A fitted model's guesses for materials that may not exist (not simulated directly):

compound	space group	case	theory	remark	result
In2PoMo6Se9	P212121	-	ML-DFT-r2SCAN	-	ε_elec from r2SCAN 14.4
amorphous S0.68Sb0.2In0.12	-	-	ML-DFT-r2SCAN	a learned potential made the glass	static relative permittivity 17.2
amorphous S0.35Se0.31Ge0.22Te0.12	-	-	ML-r2SCAN+D3	a learned potential made the glass	predicted energy gap excluding band tails 1.76 eV
Mn3Zn2O8	C2/m, monoclinic	(100) slab, from the bulk band edges	ML-r2SCAN+U	-	ionization potential 6.54 eV